Within ML-r2SCAN+rVV10, CaTi2O4 (001) (Cmcm) on Ta (110) (Im-3m) (remark: this method failed a lab check) is found to have a work of interfacial separation of 2.6 J m⁻².
Within ML-r2SCAN+rVV10, Ta2Se3 (10-1) (P2_1/m) on Y3Al5O12 (110) (Ia-3d) (remark: this method failed a lab check) is found to have a work of interfacial separation of 0.9 J m⁻².